These calculated values have been blurred a little, so none is exact.

This section concerns the P-H pair (P_{Ge}–H_{i}) in zinc-blende GeSi (an ordered alloy), whose pairing energy for neutral defects (positive if bound) in approximate HSE06 is about 1.47 eV.
System: the Ge-Ti pair (Ge_{Al}–Ti_{Al}) in corundum (Al2O3); functional: approximate r2SCAN; trap level E_t − E_v (−1/−2): about 5.79 eV.
The predicted pairing energy for p-type limit, E_F = E_v (positive if bound) for N on O's site next to a vacancy of O in rutile GeO2 (P42/mnm) (remark: N_O–v_O(+4) may not be converged; N_O(+5) can rearrange into a lower defect; N_O(+5) may not be converged; the host may rearrange around N_O(+5)), using approximate HSE06, is -0.97 eV.
Approximate LDA (VASP, mesh ang: 32) | a Σ11(113) grain boundary in Co with P for its roomy atom | segregation energy normalised per defect | about 0.5 eV
At the approximate r2SCAN level, the pairing energy for Al_{Si}^× + Al_{Si}^× → (Al_{Si}-Al_{Si})^× (positive if bound) for the Al-Al pair (Al_{Si}–Al_{Si}) in zircon (O4SiZr) is -0.2 eV.
The table lists the approximate r2SCAN energy change on moving the impurity from bulk silicon to the interface for a substitutional P impurity (Ge or Si site) at the Si0.5Ge0.5-on-Si(111) interface (1.95×10¹⁴ per cm²) (remark: the alloy is an ordered stand-in) as 0.0 eV.
With approximate r2SCAN+rVV10, the work per unit area to separate the interface into two free surfaces for Mn5Si3-type Ti5Si3(10-10) grown on orthorhombic MgTi2O5(001) (remark: this method failed a lab check: work of separation) is about 2.94 J/m^2.
